Table 1. Selected properties of Se4Ta5. ML-estimated Debye temperature: 209 kelvin

Table 1. Selected properties of GdCdNi4. ML-estimated Debye temperature: 354 kelvin

Table 1. Selected properties of ZrCe₂Sb. ML-estimated Debye temperature: 213 kelvin

Table 1. Selected properties of Mo0.75Sc4.25Zr2 (C2/c). ML-estimated Debye temperature: 201 kelvin